Estimated by a model fitted to DFT

formula	case	method	result
sapphire (aluminum oxide)	complex formed by a Si-on-Al substitution and a Fe-on-Al substitution	estimated HSE06	binding energy (Fe_Al• + Si_Al• → (Fe_Al-Si_Al)••, > 0 is attractive) -0.32 eV
monoclinic hafnia	complex formed by a P-on-O substitution and a Cd-on-Hf substitution	ML-HSE06	binding energy (Cd_Hf′′ + P_O••••••• → (Cd_Hf-P_O)•••••, > 0 is attractive) 3.66 eV